Machine-learning estimates, not calculations

## α-quartz SiO2 (space group P3_221, trigonal), As–Zr defect pair (As_O–Zr_Si)
ML-estimated hybrid DFT (HSE06) results
E_bind for Fermi energy at mid-gap (> 0 is attractive): 0.44 eV

## β-Ga2O3, Fe–Ni defect pair (Fe_Ga–Ni_i)
ML-predicted hybrid DFT (HSE06) results
E_bind for Fe_Ga⁰ + Ni_i⁺¹ → (Fe_Ga–Ni_i)⁺¹ (> 0 is attractive): 0.3 eV

## zircon-type HfSiO4, Mg–Sc defect pair (Mg_Si–Sc_Si)
estimated hybrid DFT (HSE06) results
remark: shallow levels aren't counted
trap depth Ec − Et (+2/+1): 6.97 eV

## h-BN, Al–F defect pair (Al_B–F_N)
ML-hybrid DFT (HSE06) results
E_bind for neutral defects (> 0 is attractive): 2.58 eV

## monoclinic HfO2, vacancy–Cu defect pair (V_O–Cu_i)
ML-estimated hybrid DFT (HSE06) results
E_bind for V_O⁻² + Cu_i⁻¹ → (V_O–Cu_i)⁻³ (> 0 is attractive): 1.47 eV

## O2 Zr1 (space group P4_2/nmc, tetragonal), diffusion of interstitial S, tetragonal, neutral
ML-predicted hybrid DFT (HSE06) results
migration barrier: 0.99 eV

## Hf1 O4 Zr1 (space group Pc, monoclinic), B–Cd defect pair (B_Hf–Cd_Zr), an ordered alloy
surrogate hybrid DFT (HSE06) results
remark: shallow levels aren't counted
trap level Et − Ev (-1/-3): 1.64 eV

## alpha-Al2O3 (space group R-3c, rhombohedral), As–Y defect pair (As_Al–Y_Al)
surrogate hybrid DFT (HSE06) results
E_bind for As_Al⁰ + Y_Al⁰ → (As_Al–Y_Al)⁰ (> 0 is attractive): 0.22 eV

## rutile TiO2, Sc–O defect pair (Sc_Ti–O_i)
ML-predicted hybrid DFT (HSE06) results
remark: shallow levels aren't counted
trap level Et − Ev (+2/+1): 0.37 eV

## 4H-SiC, P–Ta defect pair (P_Si–Ta_Si)
estimated hybrid DFT (HSE06) results
remark: shallow levels aren't counted
donor ionization energy (+1/0): 0.73 eV

## periclase (MgO), Hf–P defect pair (Hf_Mg–P_O)
ML-estimated hybrid DFT (HSE06) results
E_bind for Fermi energy at the conduction band edge (> 0 is attractive): 0.8 eV